ML-r2SCAN predicts that Zr6CS [C222_1, No. 20] has a shear modulus of 56 GPa.

ML-HSE06 gives NaMgAsO4 [Pnma] a formation energy per atom of -2.02 eV/atom.

ML-r2SCAN gives Y2Bi [P-62m, No. 189] a ħω_p of 2.04 eV.

ML-r2SCAN predicts that K4Ca4AlB3O12 [P21/c] has a r2SCAN-BTE orientationally averaged lattice thermal conductivity at 300 K in the isotopically pure limit of 1.59 W/m-K.

ML-r²SCAN+U predicts that Ca12ZnO20 [C2] has an estimated band gap Eg of 3.42 eV.

ML-r²SCAN+rVV10 with HSE06 band edges gives 1L-ZrNCl contacted by RhTe2 (remark: this method failed a lab check) a Schottky barrier to the conduction band of 0.50 eV.

ML-r2SCAN predicts that the a-SiO2/a-HfO2 interface with Ta–Ra oxide interlayer (cation ratio 50:50, total cation dose 3.6×10¹⁴ cm⁻²) (remark: a learned potential made the glass; this method failed a lab check; the HfO2 is largely crystalline) has a change in threshold voltage of -0.761 V.

ML-r2SCAN gives lutetium pyrosilicate [Pc, No. 7] a formation energy per atom of -3.47 eV/atom.

ML-r²SCAN+rVV10 gives 1L-WSe2 contacted by Pt(100) an unrelaxed separation energy per unit area of 1.27 J m⁻².

ML-r²SCAN, quasi-harmonic to first order predicts that K6HfTi4O13 [P-1, No. 2] has a r2SCAN-calculated average linear thermal expansivity at T = 300 K of 14.5 ppm/°C.

ML-r2SCAN predicts that SrGd2MgPb2O9 [P21] has an estimated band gap Eg of 1.96 eV.

ML-r2SCAN predicts that amorphous Zr43Cu57 (remark: a learned potential made the glass) has a formation energy of -0.06 eV/atom.

ML-r²SCAN+rVV10 gives C4H17N2O12P3Zn2 [Pc, No. 7] a CBM effective mass of 0.83 mₑ.

ML-r2SCAN gives Ir5Rh4Si [R-3m, No. 166] an estimated band gap Eg of 0.00 eV.

ML-r²SCAN+rVV10 predicts that Cs5BiTaO3 [Cmc2_1, No. 36] has a formation energy per atom of -1.60 eV/atom.

ML-r2SCAN predicts that Ru on amorphous SiO2 (remark: a learned potential made the glass; this method failed a lab check) has an effective work function of the metal on the dielectric of 4.39 eV.

ML-HSE06 gives interstitial Al in CuAl3PN5 [C2221] (remark: further charges may be stable) a donor level (+/0) above Ev of 2.86 eV.

ML-r2SCAN predicts that Sc5Cu4Au [P4/mmm, No. 123] has a formation energy per atom of -0.38 eV/atom.

ML-r2SCAN predicts that K2CuH3 [Cmce, No. 64] has a CBM effective mass of 0.66 mₑ.

ML-r2SCAN predicts that Co2PbCO6 [C2/m] has an estimated band gap Eg of 1.05 eV.

ML-r2SCAN gives CaCuGe [P-6m2, No. 187] a ħω_p of 5.18 eV.

an ML model of an optimally tuned hybrid with spin-orbit coupling predicts that Mg2In3Sb9Te2O26 [C2] has an estimated band gap Eg of 3.38 eV.

an ML model of the study of a defect (r²SCAN, against HSE06's band edges, with one trapped carrier's self-interaction removed) gives Lu-site Hf in lutetium titanate [C2/m, No. 12] (remark: further charges may be stable) a defect formation energy for a midgap Fermi level, minimized over the allowed atomic chemical potentials of -1.14 eV.

ML-r2SCAN predicts that crystalline V3Mo on amorphous ZrO2 with 7 O/nm² between them (remark: a learned potential made the glass) has an unrelaxed interfacial separation energy per unit area of 3.28 J m⁻².